Estimated by a model fitted to DFT

RuAs₂(101)/Na₃OCl(100) stack by ML-predicted r2SCAN+rVV10 -> work per unit area to separate the interface into two free surfaces 1.3 J/m^2
CdF₂(111)/cubic C(111) stack by ML-predicted r2SCAN+rVV10 -> work per unit area to separate the interface into two free surfaces 1 J/m^2
Hf₃Ge(100)/Bi₂SiO₅(100) stack by ML-predicted r2SCAN+rVV10 (remark: this method failed a lab check: work of separation) -> work per unit area to separate the interface into two free surfaces 4.4 J/m^2
CuAu(001)/Ti₂O(10-10) stack by ML-predicted r2SCAN+rVV10 -> work per unit area to separate the interface into two free surfaces 4.2 J/m^2
Fd-3m ZrW2(110) on P42/mnm IrO2(101) by ML-predicted r2SCAN+rVV10 -> work per unit area to separate the interface into two free surfaces 5.2 J/m^2
V₃Si(111)/TmIn₃(111) stack by ML-predicted r2SCAN+rVV10 -> work per unit area to separate the interface into two free surfaces 3.1 J/m^2
Cu₂HgSiS₄(010)/Ba₃Nb₂O₈(01-12) stack by ML-predicted r2SCAN+rVV10 -> work per unit area to separate the interface into two free surfaces 0.6 J/m^2
CoPt(100)/Tm(0001) stack by ML-predicted r2SCAN+rVV10 -> work per unit area to separate the interface into two free surfaces 5 J/m^2